Estimates for ideal, clean interfaces

[surrogate r2SCAN+rVV10] Ag(111) on TiSi(001) (FeB structure) (remark: this method has passed no lab check, and failed one on pairs that react): W_sep = 2.16 J/m^2
[surrogate r2SCAN+rVV10] Ir(111)/AlB₂(0001) stack: W_sep = 5.28 J/m^2
[surrogate r2SCAN+rVV10] Co₂MnAl(110)/Ba₂SnO₄(001) stack (remark: this method failed a lab check: work of separation): W_sep = 0.97 J/m^2
[surrogate r2SCAN+rVV10] CuAu(110)/ScF₃(110) stack (remark: this method failed a lab check: work of separation): W_sep = 0.42 J/m^2
[surrogate r2SCAN+rVV10] Cr₃C₂(001)/LaSe(100) stack: W_sep = 2.07 J/m^2
[surrogate r2SCAN+rVV10] ThS₂(100)/SrAgP(101̄0) stack: W_sep = 1.23 J/m^2
[surrogate r2SCAN+rVV10] I4/mcm CoSn2(101) on P42/mnm GeO2(110) (remark: this method failed a lab check: work of separation): W_sep = 0.94 J/m^2
[surrogate r2SCAN+rVV10] Fm-3m InTe(110) on P-4m2 CdZnTe2(001) [zincblende (100)] (remark: this method failed a lab check: work of separation): W_sep = 0.48 J/m^2
[surrogate r2SCAN+rVV10] Y(0001)–Nb₂C(011̄1) interface (remark: this method has passed no lab check, and failed one on pairs that react): W_sep = 2.97 J/m^2
[surrogate r2SCAN+rVV10] P4/mmm CuAu(001) on Pnma MoGe2(100): W_sep = 3.24 J/m^2
[surrogate r2SCAN+rVV10] Fm-3m CoSi2(111) on R-3c InF3(0001) (remark: this method failed a lab check: work of separation): W_sep = 0.76 J/m^2
[surrogate r2SCAN+rVV10] PtSn(101̄1)/CsBr(110) stack (remark: this method failed a lab check: work of separation): W_sep = 0.59 J/m^2
[surrogate r2SCAN+rVV10] Ni(111)/As₂Se₃(010) stack (remark: this method failed a lab check: work of separation): W_sep = 1.9 J/m^2
[surrogate r2SCAN+rVV10] Co₂B(101)/NaCl(100) stack (remark: this method failed a lab check: work of separation): W_sep = 0.8 J/m^2
[surrogate r2SCAN+rVV10] Cu(100)/Sb₂Te₃(0001) stack (remark: this method failed a lab check: work of separation): W_sep = 1.19 J/m^2
[surrogate r2SCAN+rVV10] YCo₅(0001)/Rb₂Se(111) stack (remark: this method failed a lab check: work of separation): W_sep = 0.74 J/m^2